Surrogate-model predictions

| compound | method | remark | W_sep [J/m²] |
|---|---|---|---|
| film of NdScO3(001) on Pb2O3(100) | estimated r²SCAN+rVV10 | - | 1.21 |
| I4/mmm Sr3Ti2O7(001) on R-3m CdCN2(01-12) | estimated r²SCAN+rVV10 | - | 0.58 |
| film of Fe3C(010) on Nb3B4(001) | estimated r²SCAN+rVV10 | - | 4.33 |
| film of Mo2N(001) on BaSnO3(110) | estimated r²SCAN+rVV10 | this method failed a lab check: work of separation | 2.48 |
| film of K2HgO2(110) on SnWO4(010) | estimated r²SCAN+rVV10 | - | 0.37 |
| film of Ni3Sn4(100) on Be(10-11) | estimated r²SCAN+rVV10 | - | 2.72 |
| film of ScF3(100) on MgAl2O4(100) | estimated r²SCAN+rVV10 | - | 2.56 |
| film of Tb(10-10) on Ni2Ge(101) | estimated r²SCAN+rVV10 | - | 3.41 |
| film of LaCuO3(01-12) on Cd(10-10) | estimated r²SCAN+rVV10 | - | 2.59 |
| film of Ir(100) on ScS(100) | estimated r²SCAN+rVV10 | - | 3.2 |
| film of ScPd3(110) on WC(10-10) | estimated r²SCAN+rVV10 | - | 3.62 |
| I4/mcm Ta2Ni(101) on Fm-3m CaO(100) | estimated r²SCAN+rVV10 | this method failed a lab check: work of separation | 1.51 |
| Pmna PdP2O6(010) on P21/c NdSe2(100) | estimated r²SCAN+rVV10 | - | 0.71 |
| film of As(0001) on In(110) | estimated r²SCAN+rVV10 | - | 0.51 |
| film of Ni3P(110) on HoAs(100) | estimated r²SCAN+rVV10 | - | 1.83 |
| Y-terminated YB2(11−21)–Os(0001) interface | estimated r²SCAN+rVV10 | this method has passed no lab check, and failed one on pairs that react | 2.8 |